Read every value below as a machine-learned estimate of what the stated method would give, not as a calculation or measurement. Some random noise has been added.

For a system consisting of a defect pair in InGaZnO4 (P2/m) with the Al_i defect next to interstitial F, the ML-estimated HSE06 binding energy (separated minus paired, all defects neutral) is 4.0 eV.
The neutral binding energy (referenced to the two isolated neutral defects, positive if pairing is favoured) for the 1NN complex of an adsorbed Cl atom with the W_Te substitutional defect in monolayer MoTe2, according to ML-estimated HSE06, is about 3.1 eV.
Estimated defect binding energy (pair and separate parts all uncharged, positive means bound) for interstitial vanadium and P substituting for S in adjacent positions in the bulk 2H-MoS2 lattice (ML-estimated HSE06): about 1.9 eV.
According to ML-estimated HSE06, the neutral-pair binding energy (positive when the pair is more stable than its separate neutral parts) for GeO2 (P3121) containing Au substituting for Ge and the Nb-on-Ge substitution as nearest neighbours equals about 4.0 eV.
The entry for the Mg_Sn substitutional defect next to the P_Sn substitutional defect in litharge-type SnO records the ML-estimated HSE06 pair binding energy (neutral charge states, negative if unbound) as 0.87 eV.
Checked the ML-estimated HSE06 pair binding energy (neutral charge states, negative if unbound) for the Ni_Ce substitutional defect next to one Y atom in place of a host Ce atom in CeO2 and got 0.4 eV.
Next is anatase TiO2 containing one Pt atom in an interstitial position and Ru at a site normally held by Ti as nearest neighbours, where ML-estimated HSE06 puts the pairing energy (isolated neutral defects minus neutral pair, positive if bound) at 3.2 eV.
For reference, the ML-estimated HSE06 neutral-pair binding energy for a single Ti interstitial next to interstitial Fe in polar orthorhombic HfO2 is 0.38 eV.
The ML-estimated HSE06 data give the defect binding energy (pair and separate parts all uncharged, positive means bound) for Co substituting for Zr and the As_O substitutional defect side by side in monoclinic ZrO2 as 2.1 eV.
